Machine-learning estimates, not calculations

compound & space group & system & functional & remark & result \\
\hline
HfSiO4 & I41/amd & 1NN complex of substitutional W on the Si site with an interstitial Be atom & ML-estimated HSE06 & shallow levels aren't counted & +3/+2 transition level relative to the CBM (downward) 4.26 eV \\
zinc-blende ZnS & - & interstitial Al atoms with charge +3 & estimated r2SCAN & - & migration enthalpy 1.58 eV \\
alpha-quartz SiO2 & P3221 & Se on O's site next to interstitial O & surrogate HSE06 & - & charge-conserving binding energy for Se_O(+1) + O_i(0) → Se_O–O_i(+1) 3.21 eV \\
tetragonal SrTiO3 & I4/mcm & 1NN complex of substitutional K on the Sr site with As on the O sublattice & ML-HSE06 & shallow levels aren't counted & location of ε(+4/+2) above the valence band edge 1.52 eV \\
bixbyite In2O3 & - & Ba substituting for In with Sn at a site normally held by In as its nearest neighbour & surrogate HSE06 & shallow levels aren't counted & transition level above valence band (+1/0) 0.54 eV \\
4H-SiC & - & nearest-neighbor pair of B replacing a Si atom and Al at a C site & ML-predicted HSE06 & - & binding energy associated with Al_C(+2) + B_Si(0) → Al_C–B_Si(+2) 2.45 eV \\
Si-I & - & nearest-neighbor pair of a Na_i interstitial and a Cl interstitial & ML-HSE06 & shallow levels aren't counted & ε(+1/0) measured down from the conduction band edge 0.28 eV \\
GeO2 & - & +1 state of diffusing Al interstitials, rutile & estimated r2SCAN & - & kinetic barrier to long-range diffusion 1.64 eV \\